Approximate values: calculated results with some random noise added.

With approximate hybrid DFT (HSE06), the migration energy in the (0 0 1) plane for Al diffusing interstitially in hexagonal lanthana (+1 charge state) (remark: The lowest form's or the saddle's largest moves, in the smaller cell and then in HSE06, add up to over 0.8 Å, so HSE06's value is less sure) is about 1.27 eV.
Result for W diffusing interstitially in monoclinic zirconium dioxide (+6 charge state) (remark: r2SCAN's barrier changed by -0.81 eV from the smaller supercell to the larger, so it may not be converged in the cell's size; The r2SCAN search in 96 sites also met a path whose top is at only about 2.0 eV), approximate DFT (r2SCAN) level, E_m (3D, upper bound): about 2.5 eV.
Our approximate HSE06 + SOC estimate of the CBO (In0.875Ga0.125As − Al0.75Ga0.25Sb) for the Ga0.25Al0.75Sb/Ga0.125In0.875As heterojunction (substrate: Al0.6875Ga0.3125Sb(001)) is -1.56 eV.
The table lists the approximate DFT (r2SCAN) unrelaxed W_sep for crystalline Ti3HfN4 deposited on a-Al2O3, with 7 O/nm² at the interface (remark: a learned potential made the glass) as 4.60 J/m².
Within the approximate hybrid DFT (HSE06) approximation, the binding energy (> 0 is attractive) for neutral pair from neutral constituents for the Zr-vacancy pair (ZrY–VY) in cubic yttria takes the value 3.6 eV.
The binding energy (> 0 is attractive) for Ti_Si′ + H_i′ ⇌ (Ti_Si–H_i)′′ obtained with approximate DFT (r2SCAN) for the Ti-H pair (Ti_Si–H_i) in β-silicon nitride (P6_3/m) is 0.0 eV.
Approximate DFT (r2SCAN) puts the energy of the lowest-lying structure found with net charge -1 and pair distance 4.48 Å, referenced to the closest pair for C on O's site next to Ta on Hf's site in HfZrO4 (Pc, an ordered alloy) at 0.9 eV.
Approximate DFT (r2SCAN) | Na migration by the interstitial mechanism in HfO2 (Pca21, polar orthorhombic, charge +1) (remark: 2 of the search's elastic bands or relaxations gave no result, which could hide a lower path) | migration barrier along [0 0 1] | 2.5 eV
We consider the C-La pair (CO–LaHf) in hafnia (Pca2_1), for which the approximate DFT (r2SCAN) binding energy (> 0 is attractive) for C_O′′ + La_Hf′ ⇌ (C_O–La_Hf)′′′ is about -0.81 eV.
Here the average segregation energy per defect for Rh Σ11(113) with P_i at GB site 1 is given by approximate HSE06 (Ansatz, on a learned potential's structure, mesh ang: 24) as -0.57 eV.
If you need the binding energy (> 0 is attractive) for Fermi level at the host's own trapped hole's level for the Hf-O pair (Hf_Zr–O_i) in monoclinic zirconium dioxide, approximate hybrid DFT (HSE06) gives 0.09 eV.
